Estimates, from a fitted model

# ML-estimated energy gap [eV]; ML-estimated atomic volume Ω [Å³]; ML-estimated Debye temperature [K]; ML-estimated enthalpy of formation from the elements [eV/atom]
Ce3SO6Cl3 = 3.54 16.8 320 -3.0
BaCo2Ge2O7 = 2.86 13.9 360 -2.0
PdSO = 1.34 16.1 250 -0.54
Al3CuO5 = 4.10 9.6 760 -3.0
C5H2O7Nb = 3.32 12.2 310 -1.1
K0.06Na0.94TaO3 = 3.91 12.2 520 -2.9
LiOs0.8Mo0.2O3 [Pnma] = 0.46 10.2 450 -1.6
Co0.87Ni0.13TiO3 = 2.23 10.3 570 -2.5